# Approximate values from a learned model for real and hypothetical materials (not first-principles results)

Calculations on a-Mg₀.₅₇Nb₀.₃₁Hf₀.₁₂O₁.₅₈₅ with ML-r2SCAN+rVV10 (remark: a learned potential made the glass) yield an elastic modulus (E) of 116 GPa.
With ML-r2SCAN+rVV10, we obtain for a-B₀.₇₅Ba₀.₁₉Si₀.₀₆O₁.₄₃₅ (remark: a learned potential made the glass) an elastic modulus (E) of 42 GPa.
Calculations on amorphous Zn38Sn33Sb15Zr14 oxide with ML-r2SCAN+rVV10 (remark: a learned potential made the glass) yield an elastic modulus (E) of 115 GPa.
With ML-r2SCAN+rVV10, we obtain for amorphous Si51Zr26B23 oxynitride with 49% N (remark: a learned potential made the glass) an elastic modulus (E) of 124 GPa.
Calculations on amorphous Co17W38Fe18B27 with ML-r²SCAN (remark: a learned potential made the glass; the modulus is about 15% above a fully relaxed glass's) yield an elastic modulus (E) of 237 GPa.
Calculations on a-Sn₀.₆₈In₀.₂₂Zn₀.₁O₁.₇₉ with ML-r2SCAN+rVV10 (remark: a learned potential made the glass) yield an elastic modulus (E) of 122 GPa.
With ML-r2SCAN+rVV10, we obtain for amorphous As19Sb25Ge13Se43 (remark: a learned potential made the glass) an elastic modulus (E) of 22 GPa.
Calculations on a-LiBScOxNy (Li:B:Sc = 43:32:25, O:N = 75:25) with ML-r2SCAN+rVV10 (remark: a learned potential made the glass) yield an elastic modulus (E) of 85 GPa.
Calculations on a-SiCaGeOxNy (Si:Ca:Ge = 63:25:12, O:N = 63:37) with ML-r2SCAN+rVV10 (remark: a learned potential made the glass) yield an elastic modulus (E) of 106 GPa.
With ML-r2SCAN+rVV10, we obtain for amorphous As46Ag14Se40 (remark: a learned potential made the glass) an elastic modulus (E) of 27 GPa.
Calculations on amorphous Ti50Fe28La22 oxide with ML-r2SCAN+rVV10 (remark: a learned potential made the glass) yield an elastic modulus (E) of 103 GPa.
Calculations on a-Sn₀.₄₂Te₀.₂₉Hf₀.₂₉O₂ with ML-r2SCAN+rVV10 (remark: a learned potential made the glass) yield an elastic modulus (E) of 96 GPa.
With ML-r2SCAN+rVV10, we obtain for a-ZrAlOxNy (Zr:Al = 65:35, O:N = 40:60) (remark: a learned potential made the glass) an elastic modulus (E) of 157 GPa.
Calculations on a-Ge₂₁S₂₉Se₅₀ with ML-r2SCAN+rVV10 (remark: a learned potential made the glass) yield an elastic modulus (E) of 12 GPa.
Calculations on a-Hf₀.₄Zn₀.₃₃Al₀.₂₁Si₀.₀₆O₁.₅₆₅ with ML-r2SCAN+rVV10 (remark: a learned potential made the glass) yield an elastic modulus (E) of 124 GPa.
With ML-r2SCAN+rVV10, we obtain for a-Ge₀.₆₁Zr₀.₂₈Al₀.₁₁O₁.₉₄₅ (remark: a learned potential made the glass) an elastic modulus (E) of 81 GPa.
With ML-r2SCAN+rVV10, we obtain for a-Bi₀.₅₄Ge₀.₃₁Zr₀.₁₅O₁.₇₃ (remark: a learned potential made the glass) an elastic modulus (E) of 59 GPa.
With ML-r²SCAN, we obtain for amorphous Co₆₆Fe₂₆Ta₈ alloy (remark: a learned potential made the glass; the modulus is about 15% above a fully relaxed glass's) an elastic modulus (E) of 165 GPa.
Calculations on amorphous Fe₄₇Nb₂₄Si₁₈Ta₁₁ alloy with ML-r²SCAN (remark: a learned potential made the glass; the modulus is about 15% above a fully relaxed glass's) yield an elastic modulus (E) of 156 GPa.
With ML-r2SCAN+rVV10, we obtain for a-Zr₀.₄₆Hf₀.₂₈Al₀.₂₆O₁.₈₇ (remark: a learned potential made the glass) an elastic modulus (E) of 145 GPa.
With ML-r2SCAN+rVV10, we obtain for amorphous Ge45As42Zn13 oxide (remark: a learned potential made the glass) an elastic modulus (E) of 49 GPa.
With ML-r2SCAN+rVV10, we obtain for a-Hf₀.₈₆Y₀.₁₄O₁.₉₃ (remark: a learned potential made the glass) an elastic modulus (E) of 146 GPa.
Calculations on a-TiSrOxNy (Ti:Sr = 51:49, O:N = 65:35) with ML-r2SCAN+rVV10 (remark: a learned potential made the glass) yield an elastic modulus (E) of 79 GPa.
Calculations on a-SiMgOxNy (Si:Mg = 92:8, O:N = 63:37) with ML-r2SCAN+rVV10 (remark: a learned potential made the glass) yield an elastic modulus (E) of 133 GPa.